A fitted model's guesses for known or invented materials (not simulated directly)

Crystal & Symmetry & Functional & Result \\
\hline
SrMg2Ti2O7 & Imm2 & ML-r2SCAN & high-frequency dielectric constant 4.6 \\
Th2Np2N7 & Fd-3m & ML-HSE06, on the structure from B3LYP & ion-clamped dielectric constant from the HSE06 hybrid functional 9 \\
CaZnAsCl & R-3m & ML-r2SCAN and r2SCAN+rVV10 & high-frequency dielectric constant 6.2 \\
MgCaAl2Si2N6 & P1 & ML-HSE06 & high-frequency dielectric constant 4.2 \\